In place of calculations or measurements, all entries below give a machine-learned model's estimate of what the named method would yield. Some random noise has been added.

Note on a single Al interstitial in the interfacial region of V3Ge/Si(110) (remark: an idealized interface): segregation energy (final minus initial energy as the dopant leaves the semiconductor interior for the best interface site) with ML-estimated r2SCAN is -2.30 eV.
Within ML-estimated HSE06, the defect-defect binding energy for the 1NN complex of Ru on a host lattice site with the Sr_Si substitutional defect in silicon (remark: all defects neutral) comes to 1.9 eV.
For reference, the ML-estimated HSE06 pairing energy (isolated neutral defects minus neutral pair, positive if bound) for a defect pair in zinc-blende ZnTe with an interstitial Co atom next to Pd substituting for Zn is 1.3 eV.
Our ML-estimated r2SCAN estimate of the minimum segregation energy (interface minus semiconductor interior, at the most favourable site) for an extra vanadium atom between lattice sites placed at the amorphous AlO1.29N0.14-on-Si(001) interface (remark: an idealized interface; a learned potential made the glass) is -0.09 eV.
With the ML-estimated HSE06 functional, the pairwise binding energy for the Zr-on-Ge substitution adjacent to substitutional Mn on the Si site in SiGe, ordered as zinc blende (the real alloy is random) (remark: all defects neutral) works out to 1.9 eV.
For the Tl(0001)/Al-ended AlB2(0001) (aluminium diboride structure) boundary decorated with 2.9 atoms of C per square nanometre (remark: this method has passed no lab check, and failed one on pairs that react), the relaxed adhesion energy (work per area to split the interface, minimized over which surface keeps the impurity) at the ML-estimated r2SCAN+rVV10 level of theory is about 0.90 J/m².
Going by ML-estimated r2SCAN, the relaxed work of adhesion for an overlayer of Pd(111) on TiN(001) (rock salt structure) with S at 7.8 atoms per nm² at the buried interface (remark: not checked against measurements) should be about 0.9 J/m².
What does ML-estimated HSE06 give for the neutral binding energy (referenced to the two isolated neutral defects, positive if pairing is favoured) of the first-neighbour pair formed by Se at a site normally held by F and substitutional Be on the Ca site in CaF2? 1.8 eV.
For an extra Zr atom between lattice sites directly beside the N interstitial in MgO (Fm-3m), the neutral-state binding energy at the ML-estimated HSE06 level of theory is 7.32 eV.
This section concerns In at a site normally held by Si at the interface that SiGe(001) forms with Ti2In5 (remark: an idealized interface), whose dopant segregation energy (best interface site relative to the semiconductor interior, negative if the interface is preferred) in ML-estimated r2SCAN is about -0.96 eV.
